Output of a DFT surrogate for materials that may not exist

With ML-r2SCAN with HSE06 band edges, we obtain for Cu on Hf's site in HfOS in P213 (in the growth that favours it most) (remark: further charges may be stable) a formation energy with Fermi level at valence band top (charge -1) of 4.88 eV. Calculations on a Ra vacancy in radium selenide in Fm-3m (at the allowed chemical potentials that minimize its formation energy) with ML-r2SCAN+rVV10 with HSE06 band edges (remark: further charges may be stable) yield a formation energy with Fermi level at valence band top (charge -1) of 3.21 eV. Calculations on a H interstitial defect in BaSr2F6 in I4/mmm (at the allowed chemical potentials that minimize its formation energy) with ML-r2SCAN with HSE06 band edges (remark: further charges may be stable) yield a formation energy with Fermi level at valence band top (charge -1) of 8.00 eV. Calculations on substitutional Sb on the Se site in MgSe2 in Pa-3 (at the allowed chemical potentials that minimize its formation energy) with ML-r2SCAN with HSE06 band edges (remark: further charges may be stable) yield a formation energy with Fermi level at valence band top (charge -1) of 3.91 eV. Calculations on substitutional Al on the Zn site in ordered ZnSnAs0.5P1.5 in C2 (at the allowed chemical potentials that minimize its formation energy) with ML-r2SCAN with HSE06 band edges (remark: further charges may be stable) yield a formation energy with Fermi level at valence band top (charge -1) of 3.03 eV. With ML-r2SCAN with HSE06 band edges, we obtain for a Bi vacancy in Bi12GeO20 in I23 (at the allowed chemical potentials that minimize its formation energy) (remark: further charges may be stable) a formation energy with Fermi level at valence band top (charge -1) of 5.18 eV. Calculations on a Cd-on-As antisite defect in K4TlCd2As3 in R-3m (at the allowed chemical potentials that minimize its formation energy) with ML-r2SCAN+rVV10 with HSE06 band edges (remark: further charges may be stable) yield a formation energy with Fermi level at valence band top (charge -1) of 1.92 eV. Calculations on As on Se's site in InSiSe3 in P-31m (in the growth that favours it most) with ML-r2SCAN+rVV10 with HSE06 band edges (remark: further charges may be stable) yield a formation energy with Fermi level at valence band top (charge -1) of 1.93 eV.